Please note that all values here are machine-learned estimates of the indicated method's results, not actual calculations or measurements. Some random noise has been added.

ML-estimated HSE06 | SiGe, ordered as zinc blende (the real alloy is random) containing the Sr_Si substitutional defect and the Au-on-Si substitution as nearest neighbours | defect-pair binding energy (all species neutral, positive for attraction) | 0.8 eV
The ML-estimated HSE06 number for the defect binding energy (pair and separate parts all uncharged, positive means bound) of the nearest-neighbour configuration of Re substituting for Si and a single Zr atom replacing Si in SiGe is about 0.6 eV.
The ML-estimated HSE06 prediction for the defect-pair binding energy of the first-neighbour pair formed by Al substituting for Ge and Cl at a site normally held by Ge in germanium (remark: all defects neutral) is about 1.2 eV.
The value we adopt for the ML-estimated HSE06 binding energy (drop in energy from two distant neutral defects to one neutral pair) of the 1NN complex of Ga on the Ge sublattice with Ag at an interstitial site in SiGe, ordered as zinc blende (the real alloy is random) is 0.9 eV.
The table lists the ML-estimated HSE06 overall cluster binding energy (all species neutral, positive when more stable than the fully separated parts) for a single Zn2V defect in Si as about 3.76 eV.
We report the ML-estimated HSE06 trapping energy (energy released when the neutral cluster binds one more neutral interstitial) for the Ta_i defect trapped by a vacancy with two Ge on neighbouring lattice sites in Si as about 3.0 eV.
Method: ML-estimated HSE06; property: stepwise interstitial binding energy; structure: the defect in Ge made by adding Li at an interstitial site to the S4V complex (remark: all defects neutral); value: 1.77 eV.
The table lists the ML-estimated HSE06 association energy (energy released on pairing, with all species neutral) for Mn at a site normally held by Si and a single F atom replacing Si in adjacent positions in the silicon lattice as 1.8 eV.
Checked the ML-estimated HSE06 binding energy (drop in energy from two distant neutral defects to one neutral pair) for the Bi_Si substitutional defect in the first coordination shell of the Ga_Si substitutional defect in SiGe and got 1.6 eV.
Property: association energy (energy released on pairing, with all species neutral); system: interstitial Ag adjacent to Sn occupying one Si site in SiGe, ordered as zinc blende (the real alloy is random); ML-estimated HSE06 value: 0.3 eV.
Result for one Zn atom in an interstitial position bound to the In3V complex in germanium (remark: all defects neutral), ML-estimated HSE06 level, interstitial trapping energy: 2.5 eV.
What does ML-estimated HSE06 give for the stepwise interstitial binding energy of interstitial Ti added to a dopant-vacancy complex of composition BV in silicon (remark: all defects neutral)? 3.76 eV.
Evaluating the pair dissociation energy (energy needed to split the neutral pair into isolated neutral defects) for a pair of adjacent defects in germanium comprising Si at a site normally held by Ge and one Fe atom in an interstitial position with ML-estimated HSE06 gives about 0.1 eV.
The ML-estimated HSE06 prediction for the defect binding energy (pair and separate parts all uncharged, positive means bound) of an interstitial Nb atom immediately neighbouring Re substituting for Si in SiGe is 2.11 eV.
We report the ML-estimated HSE06 pairing energy (isolated neutral defects minus neutral pair, positive if bound) for the 1NN complex of Si occupying one Ge site with Zn occupying one Ge site in Ge (Fd-3m) as 0.3 eV.
